Machine-learning estimates, not calculations

Formula	Functional	Remark	Work of separation per unit area [J/m2]
Fm-3m ZrN(100) on P4/nmm ThOSe(001)	ML-predicted r2SCAN+rVV10	this method failed a lab check: work of separation	1.02